Machine-learning estimates, not calculations

## Fm-3m Mg2Sn(110) on Fddd RuAl2(111)
ML-estimated r2SCAN+rVV10 results
work of separation: 1.66 J/m²

## AuZn(111) (Pm-3m) covered by CaAg(001) (Cmcm)
ML-estimated r2SCAN+rVV10 results
work of separation: 2.26 J/m²

## CaZrO3(001) (Pnma) covered by ThTe(100) (Pm-3m)
ML-estimated r2SCAN+rVV10 results
remark: this method failed a lab check: work of separation
work of separation: 2.09 J/m²

## ZnTiO3(0001) (R-3) covered by K3As(0001) (P63/mmc)
ML-estimated r2SCAN+rVV10 results
work of separation: 1.04 J/m²

## TiPtGe(110) (F-43m) covered by BaBiO3(10-1) (C2/m)
ML-estimated r2SCAN+rVV10 results
work of separation: 3.52 J/m²

## TaN(10-10) (P-6m2) covered by NdS(100) (Fm-3m)
ML-estimated r2SCAN+rVV10 results
work of separation: 1.83 J/m²

## Ir2P(100) (Fm-3m) covered by Re(10-10) (P63/mmc)
ML-estimated r2SCAN+rVV10 results
work of separation: 6.36 J/m²

## P4/nmm SnO(001) on I4/mmm Bi2O2Se(103)
ML-estimated r2SCAN+rVV10 results
work of separation: 0.41 J/m²

## Fm-3m Rb2TeCl6(110) on Cmc21 K2S3(100)
ML-estimated r2SCAN+rVV10 results
work of separation: 0.34 J/m²

## RuAl(110) on Y2Si2O7(111) (thortveitite structure)
ML-estimated r2SCAN+rVV10 results
remark: this method failed a lab check: a work of adhesion's change between two substrates
work of separation: 1.02 J/m²

## NaTaO3(010) (orthorhombic perovskite type) covered by Cd(0001)
ML-estimated r2SCAN+rVV10 results
remark: this method failed a lab check: a work of adhesion's change between two substrates
work of separation: 0.45 J/m²

## Sr3P4(100) (Fdd2) covered by Ni3Sn4(001) (C2/m)
ML-estimated r2SCAN+rVV10 results
remark: this method failed a lab check: work of separation
work of separation: 1.29 J/m²

## SnSe(010) (Cmcm) covered by Ta(100) (Im-3m)
ML-estimated r2SCAN+rVV10 results
remark: this method failed a lab check: work of separation
work of separation: 2.8 J/m²

## Ba2MgWO6(100) (Fm-3m) covered by Si3Ge(110) (P-4m2) [diamond structure (100)]
ML-estimated r2SCAN+rVV10 results
work of separation: 1.94 J/m²

## Cs(110) (Im-3m) covered by Hf5Ge3(10-10) (P63/mcm)
ML-estimated r2SCAN+rVV10 results
work of separation: 0.87 J/m²

## TiS2(0001) (P-3m1) covered by MgB7(001) (Imma)
ML-estimated r2SCAN+rVV10 results
work of separation: 1.05 J/m²